Surrogate-model predictions

Crystal & Functional & Work per unit area to separate the interface into two free surfaces [J/m^2] \\
\hline
Pnma IrSi(011) on P-3m1 Ta2C(0001) & ML-estimated r2SCAN+rVV10 & 4.51 \\